Estimates, from a fitted model

For each compound: ML-estimated Debye characteristic temperature [kelvins]; ML-estimated bulk modulus [GPa]; ML-estimated Young's modulus [GPa]; ML-estimated highest phonon frequency [cm^-1]; ML-estimated formation energy [eV/atom]
Zr<sub>0.96</sub>Hf<sub>0.04</sub>S<sub>0.06</sub>Se<sub>1.94</sub>: 219 36.1 57 280 -1.5
Sr3In13Ni4: 228 61 79 200 -0.37
KNaTiO3: 430 65 84 790 -2.7
LuPt: 207 132 119 130 -1.2
SnCl<sub>4</sub>: 135 8.1 11.8 400 -1.1
KCo<sub>2</sub>P<sub>2</sub>: 342 60 102 430 -0.61
monoclinic Pd<sub>4</sub>Yb (space group C2/m): 240 150 133 220 -0.56
InHg<sub>2</sub>: 90.0 42.3 18.7 100 -0.07
HfPd<sub>2</sub>Ge: 212 156 106 190 -0.8
LaSb<sub>12</sub>Pt<sub>4</sub>: 218 99 100 190 -0.52
Lu0.99Mg0.01Cr6Ge6: 459 125 201 310 -0.25
Mn<sub>7</sub>Nb<sub>3</sub>: 415 166 228 330 -0.15
Au0.17Pd0.83Te2: 206 63 72 180 -0.27
Nd<sub>4</sub>Ni<sub>7</sub>Ge<sub>6</sub>: 308 108 120 240 -0.73
FePd2Bi2: 163 91 70 190 -0.18
Ga<sub>2</sub>Si<sub>2</sub>GeO<sub>5</sub>: 418 60 96 970 -2.2